Machine-learning estimates, not calculations

| Compound | Functional | Remark | Result |
|---|---|---|---|
| dinickel silicide (100)/nickel disilicide (110) junction | surrogate r²SCAN+rVV10 | - | work of interfacial separation 3.1 J/m^2 |
| Pt(111) on Y2Si2O7(111) (thortveitite structure) | surrogate r²SCAN+rVV10 | this method failed a lab check: a work of adhesion's change between two substrates | work of separation (WoS) 0.9 J/m^2 |
| Hf2Ge (101)/triclinic HZO (001) [baddeleyite (001)] junction | surrogate r²SCAN+rVV10 | this method failed a lab check: work of separation | work of interfacial separation 2.1 J/m^2 |
| manganese(II) fluoride (100)/gallium phosphate (0001) junction | surrogate r²SCAN+rVV10 | - | work of interfacial separation 0.9 J/m^2 |
| Co2MnSi (211)/technetium (10-11) junction | surrogate r²SCAN+rVV10 | - | work of interfacial separation 4.9 J/m^2 |
| NdCd (111)/barium carbonate (100) junction | surrogate r²SCAN+rVV10 | this method failed a lab check: work of separation | work of interfacial separation 1.1 J/m^2 |
| P63/mmc Mo2GaC(0001) on Fm-3m SnF3(100) | surrogate r²SCAN+rVV10 | this method failed a lab check: work of separation | work of interfacial separation 0.6 J/m^2 |
| Cmce Ga(100) on Fm-3m Rh(110) | surrogate r²SCAN+rVV10 | - | work of interfacial separation 4.4 J/m^2 |
| P4132 Ta3Al2C(100) on Fd-3m MgCu2(110) | surrogate r²SCAN+rVV10 | - | work of interfacial separation 3.6 J/m^2 |
| hexagonal lanthanum (0001)/lanthanum tristannide (111) junction | surrogate r²SCAN+rVV10 | - | work of interfacial separation 1.9 J/m^2 |
| β-Co (111)/MgPSe3 (0001) junction | surrogate r²SCAN+rVV10 | this method failed a lab check: work of separation | work of interfacial separation 1.4 J/m^2 |
| Mo3Ga (110)/tungsten carbide (11-20) junction | surrogate r²SCAN+rVV10 | - | work of interfacial separation 5.2 J/m^2 |